Learned estimates of DFT results (not calculations)

Within ML-r2SCAN meta-GGA, a (211)-oriented surface of orthorhombic Na3Ta11Bi4O35 [Pmc21] (from the bulk band edges) is found to have an ionization energy of 7.28 eV.
An isolated Ge solute atom in hexagonal cobalt metal [P63/mmc] was studied in ML-r2SCAN meta-GGA, where its heat of solution from its element equals -0.29 eV.
Within ML-r2SCAN with HSE06 band edges, the point defect H_i in monoclinic BaHf2O5 [C2/m] (in the growth limit that most favours this defect) (remark: further charges may be stable) is found to have a formation energy with Fermi level in mid gap of 0.51 eV.
Mg2Al3InGe2As8 [P-1] was studied in ML-r2SCAN meta-GGA, where its bulk modulus equals 64 GPa.
the a-Sc2Zr2O7/InGaP2 heterojunction was studied in ML-r2SCAN with hybrid band edges (remark: a learned potential made the glass; this method failed a lab check), where its electron barrier equals 1.67 eV.
The (001) surface of Zr3TiO8 [P21/c] was studied in ML-r2SCAN+rVV10, where its ionization energy equals 7.57 eV.
Ag with In in solid solution (900 K) was studied in ML-r2SCAN meta-GGA, where its free energy of segregation to grain boundaries equals -0.11 eV.
The (0001) surface of BaHfRuO6 [P312] was studied in ML-r2SCAN meta-GGA, where its work function equals 3.62 eV.
Within ML-r2SCAN meta-GGA, hexagonal CsSc6Ta6Ge3N6Cl6 [P-62m] is found to have an energy of formation of -1.58 eV/atom.
S on Zn's site in Zn5SeS4 [I-4m2] (in the growth that favours it most) was studied in ML-r2SCAN with HSE06 band edges (remark: further charges may be stable), where its formation energy with Fermi level in mid gap equals 2.57 eV.
Within ML-r2SCAN+U, a pair of Ni_Rh and Rh_Ni antisite defects in rhombohedral Sr3NiRhO6 [R-3c] (charge: 0) is found to have an energy to exchange two nearby atoms of 1.27 eV.
an InAs0.9375Sb0.0625/In0.75Al0.25As0.9375Sb0.0625 heterostructure grown on GaAs(001) was studied in ML-HSE06 + SOC (remark: this method failed a lab check), where its electron barrier from the first layer into the second equals 0.37 eV.
hexagonal BaAs2HS4 [P-6m2] was studied in ML-r2SCAN meta-GGA, where its mean electron mass equals 0.52 m_e.
amorphous Al57Bi32Mo11 oxide was studied in ML-r2SCAN meta-GGA (remark: a learned potential made the glass), where its static dielectric constant equals 14.8.
Within ML-r2SCAN+rVV10, amorphous B31Hf26Zr25Si18 oxynitride with 26% N (remark: a learned potential made the glass) is found to have a Young's modulus of 114 GPa.
Within ML-r2SCAN with HSE06 band edges, the point defect Ho_In in trigonal indium tellurate [P321] (in the growth limit that most favours this defect) (remark: further charges may be stable) is found to have a formation energy with Fermi level in mid gap of 0.29 eV.
Within ML-r2SCAN on a learned potential's paths, vacancy-mediated copper self-diffusion in orthorhombic copper divanadate [Fdd2] (ion charge: 2, path: the easiest) is found to have a migration barrier of 1.04 eV.
Sr2MgPt3Si4 [Cmmm] was studied in ML-r2SCAN meta-GGA, where its energy of formation equals -0.85 eV/atom.
S in Co at 750 K was studied in ML-r2SCAN meta-GGA, where its free energy of segregation to grain boundaries equals -1.03 eV.
Gd3BiSn4O14 [R-3m] was studied in ML-r2SCAN meta-GGA, where its mean electron mass equals 0.51 m_e.
Within ML-r2SCAN+rVV10, amorphous Bi45Pb32Zn23 oxide (remark: a learned potential made the glass) is found to have a density of 7.93 g/cm³.
The point defect N_O in monoclinic Y2O2(O2) [C2/m] was studied in ML-HSE06 hybrid DFT (remark: further charges may be stable), where its transition level above valence band (+1/0) equals 2.13 eV.
triclinic GeNb2O5 [P1] was studied in ML-r2SCAN meta-GGA, where its shear modulus equals 50 GPa.
Within ML-HSE06 hybrid DFT, rhombohedral Ba2Lu3GeSe3F11 [R3m] is found to have a predicted band gap of 2.99 eV.